Estimated by a model fitted to DFT

[surrogate HSE06] h-BN [P63/mmc], Sc on B's site next to a vacancy of B (remark: shallow levels aren't counted): (0/-1) defect level above the top of the valence band = 2.35 eV
[ML-estimated HSE06] zinc-blende cadmium telluride [F-43m, No. 216], Cl–Co defect pair (Cl(Te)–Co(i)) (remark: shallow levels aren't counted): (+2/0) defect level above the top of the valence band = 1.39 eV
[surrogate HSE06] beta-gallium oxide [C2/m, No. 12], Al–Ni defect pair (Al(Ga)–Ni(i)) (remark: shallow levels aren't counted): (+2/+1) defect level above the top of the valence band = 2.5 eV
[ML-predicted HSE06] wurtzite aluminum nitride, B–Mo defect pair (B(Al)–Mo(Al)) (remark: shallow levels aren't counted): (0/-1) defect level above the top of the valence band = 4.58 eV
[ML-predicted HSE06] cassiterite (tin dioxide), N–N defect pair (N(O)–N(O)) (remark: shallow levels aren't counted): (+3/+2) defect level above the top of the valence band = 1.4 eV
[ML-HSE06] IGZO [P2/m, No. 10], Hf–S defect pair (Hf(In)–S(O)), alloy in an ordered configuration (remark: shallow levels aren't counted): (+5/+3) defect level above the top of the valence band = 0.3 eV
[surrogate HSE06] rutile germanium dioxide [P4_2/mnm, No. 136], P–Sr defect pair (P(O)–Sr(Ge)) (remark: shallow levels aren't counted): (+1/-1) defect level above the top of the valence band = 2.49 eV
[estimated HSE06] 4H-silicon carbide, Pd–S defect pair (Pd(C)–S(C)) (remark: shallow levels aren't counted): (+2/+1) defect level above the top of the valence band = 1.19 eV
[ML-estimated HSE06] θ-Al2O3 [C2/m], Ti on Al's site next to interstitial H (remark: shallow levels aren't counted): (0/-1) defect level above the top of the valence band = 4.94 eV
[estimated HSE06] HZO [Pc, No. 7], As–F defect pair (As(O)–F(O)), alloy in an ordered configuration (remark: shallow levels aren't counted): (+4/+2) defect level above the top of the valence band = 2 eV
[ML-predicted HSE06] alpha-quartz SiO2 [P3221], Be on Si's site next to C on Si's site (remark: shallow levels aren't counted): (-1/-2) defect level above the top of the valence band = 3.59 eV
[ML-predicted HSE06] monoclinic hafnium oxide [P2_1/c, No. 14], Cr–H defect pair (Cr(i)–H(i)) (remark: shallow levels aren't counted): (+2/+1) defect level above the top of the valence band = 3.23 eV
[ML-predicted HSE06] rutile titanium dioxide, C–K defect pair (C(O)–K(i)) (remark: shallow levels aren't counted): (+7/+5) defect level above the top of the valence band = 2.02 eV
[ML-HSE06] zinc-blende indium phosphide [F-43m, No. 216], C–Ga defect pair (C(In)–Ga(P)) (remark: shallow levels aren't counted): (+1/0) defect level above the top of the valence band = 0.65 eV
[ML-HSE06] 2H-MoS2 [P63/mmc], Nb on Mo's site next to Sr on Mo's site (remark: shallow levels aren't counted): (-2/-3) defect level above the top of the valence band = 1.23 eV
[ML-HSE06] monoclinic zirconia [P2_1/c, No. 14], Be–Co defect pair (Be(Zr)–Co(i)) (remark: shallow levels aren't counted): (+1/0) defect level above the top of the valence band = 1.74 eV